formula  symmetry  case  functional  remark  result
melt-quenched amorphous Al2O3–Lu2O3–La2O3 (63 mol% Al2O3, 25 mol% Lu2O3, 12 mol% La2O3)  -  -  ML-r2SCAN+rVV10  a learned potential made the glass  Young's modulus of elasticity 119 GPa
Al4Pd2Zr3  C2/m  (11-1) surface  ML-RPBE  -  ΔE_OH* (RPBE) -1.63 eV
AlxGa1−xSb (x = 0.375)–GaAs1−xSbx (x = 0.8125) heterointerface, pseudomorphic on AlP0.125Sb0.875(001)  -  -  ML-HSE06 + SOC  this method failed a lab check  conduction band offset ΔEc (positive if lower in the first layer) -0.54 eV
TiRh3/β-Ga2O3(001) stack  -  -  ML-r2SCAN with HSE06 band edges  this method failed a lab check  barrier height ΦBn 0.28 eV
GaBe2HgCuTe5  C2  (10-1) surface, from the bulk band edges  ML-HSE06 hybrid DFT  -  valence band maximum below the vacuum level 5.25 eV
Mo3B2(201)/hafnium diselenide (0001) Schottky contact  -  -  ML-r2SCAN+rVV10 with HSE06 band edges  this method failed a lab check  barrier height ΦBn 0.17 eV
KTaO3/CaHf0.5Ti0.5O3 on LaScO3(001)  -  -  an ML model of a dielectric-dependent hybrid + SOC  this method failed a lab check  valence band offset ΔEv (positive if lower in the second layer) 0.16 eV
Zn2Al4Mg3Li2C4S4  P2_1/c  -  ML-r2SCAN meta-GGA  -  hole effective mass 0.87 m₀
USc2Ba3O9  Pm  -  ML-r2SCAN meta-GGA  -  G-modulus 62 GPa
CdMgO2  Cm  bromine substitutional on oxygen (BrO)  ML-HSE06 hybrid DFT  further charges may be stable  (0/+) level relative to the valence band maximum 2.38 eV
copper(001)/silica(111) (α-cristobalite structure) interface  -  -  ML-r2SCAN+rVV10  this method failed a lab check  work of separation W_sep 0.74 J m⁻²
strontium(111)/ruthenium dioxide (110) (rutile type) interface  -  -  ML-r2SCAN+rVV10  this method failed a lab check  work of separation W_sep 3.41 J m⁻²
Ga6B4Sb5As5  I-42d  As and Ga on each other's sites, charge: 0  ML-r2SCAN meta-GGA  -  swap energy ΔE_swap for two nearby atoms 2.39 eV
indium oxyfluoride  P4_12_12  (101) surface  ML-r2SCAN meta-GGA  -  valence band maximum below the vacuum level 7.35 eV
AgMg(110) on LiYF4(101) (scheelite structure)  -  -  ML-r2SCAN+rVV10 with HSE06 band edges  -  barrier height ΦBn 2.92 eV
HoIrGa2  Cmcm  -  ML-r2SCAN meta-GGA  -  bulk resistivity at room temperature 32.1 μΩ·cm
melt-quenched amorphous Ag12As14Se74 (at.%)  -  -  ML-r2SCAN+rVV10  a learned potential made the glass  ΔE_form 0.04 eV per atom
a-ZrO2–crystalline ScW interface  -  -  ML-r2SCAN meta-GGA  a learned potential made the glass; this method failed a lab check  effective work function (EWF) 3.55 eV
RuSi4P4  P1  vacant ruthenium site (VRu)  ML-r2SCAN+rVV10 with HSE06 band edges  further charges may be stable  (0/+) level relative to the valence band maximum 0.76 eV
europium disilicide/silicon(111) stack, with segregated Al  -  -  ML-r2SCAN meta-GGA  -  interfacial energy 0.63 J m⁻²
amorphous B86Co8P6 oxide  -  -  ML-r2SCAN+rVV10  a learned potential made the glass  Young's modulus of elasticity 35.9 GPa
PbRbSiCl6  P-31c  -  ML-HSE06 hybrid DFT  -  predicted energy band gap 3.14 eV
tungsten disulphide  P6_3/mmc  oxygen substitutional on sulfur (OS)  ML-HSE06 hybrid DFT  further charges may be stable  (0/+) level relative to the valence band maximum 0.01 eV
melt-quenched amorphous Ga2O3–MgO–Y2O3 (32.8 mol% Ga2O3, 47.3 mol% MgO, 19.8 mol% Y2O3)  -  -  ML-r2SCAN meta-GGA  a learned potential made the glass  predicted band gap Eg including band-tail states 3.56 eV